# Surrogate-model predictions for materials that may not exist (not first-principles results)

Within ML-HSE06, amorphous As19Ge20Si9Se43Te9 (remark: a learned potential made the glass) is found to have a predicted band gap excluding tail states of 1.94 eV.